Approximate values: calculated results with some random noise added.

The entry for Se in place of Ge or Si at the interface of Ge on Si(001) (1.69×10¹⁴ per cm²) records the approximate hybrid DFT (HSE06) interfacial segregation energy (Ge bulk reference) as -0.10 eV.
Approximate DFT (r2SCAN) E(solute at interface) − E(solute in bulk GaAs) for a substitutional Ge impurity (Al or Ga site) at the Al0.25Ga0.75As/GaAs(001) interface (0.78×10¹⁴ cm⁻²): about 0.0 eV.
Q: What is the approximate hybrid DFT (HSE06) E(solute at interface) − E(solute in bulk Si0.75Ge0.25) for the Si0.75Ge0.25/Si(110) heterojunction with B on an interfacial Ge or Si site (1.19×10¹⁴ cm⁻²) (remark: the alloy is an ordered stand-in)? A: about 0.08 eV.
The table lists the approximate hybrid DFT (HSE06) E(solute at interface) − E(solute in bulk Al0.25Ga0.75As) for interfacial As-site O in the Al0.25Ga0.75As/GaAs(001) heterostructure (1.56×10¹⁴ cm⁻²) as -0.04 eV.
The approximate DFT (r2SCAN) result for the E(solute at interface) − E(solute in bulk GaN) of a substitutional Ge impurity (Al or Ga site) at the Al0.25Ga0.75N/GaN(0001) interface (2.85×10¹⁴ cm⁻²) is 0.00 eV.
For Tl substituting for Ge or Si at the interface of Ge grown on Si0.25Ge0.75(001) (1.59×10¹⁴ cm⁻²) (remark: the alloy is an ordered stand-in), approximate hybrid DFT (HSE06) gives the interfacial segregation energy (Ge bulk reference) as about -0.05 eV.
At the approximate DFT (r2SCAN) level, the E(solute at interface) − E(solute in bulk In0.5Ga0.5P) for Sn in place of Al, Ga or In at the interface of In0.5Al0.5P on In0.5Ga0.5P(001) (0.78×10¹⁴ per cm²) is 0.09 eV.
Applied to aluminum substituted for germanium or silicon at the interface of Ge grown on Si(001) (1.69×10¹⁴ cm⁻²), approximate DFT (r2SCAN) gives the interfacial segregation energy (Si bulk reference) as -0.68 eV.
The approximate DFT (r2SCAN) number for the E(solute at interface) − E(solute in bulk AlN) of interfacial N-site Te in the AlN/GaN(0001) heterostructure (2.85×10¹⁴ cm⁻²) is -1.26 eV.
Checked the approximate hybrid DFT (HSE06) interfacial segregation energy (Si bulk reference) for the Si0.5Ge0.5/Si(001) heterojunction with Sb on an interfacial Ge or Si site (1.69×10¹⁴ cm⁻²) (remark: the alloy is an ordered stand-in) and got about 0.00 eV.
According to approximate hybrid DFT (HSE06), the E(solute at interface) − E(solute in bulk InP) for a substitutional Ge impurity (Al or In site) at the In0.5Al0.5As/InP(001) interface (1.43×10¹⁴ cm⁻²) equals about -0.2 eV.
Here the E(solute at interface) − E(solute in bulk In0.25Ga0.75As) for Al in place of Ga or In at the interface of In0.25Ga0.75As on GaAs(001) (1.56×10¹⁴ per cm²) is given by approximate DFT (r2SCAN) as about -0.01 eV.
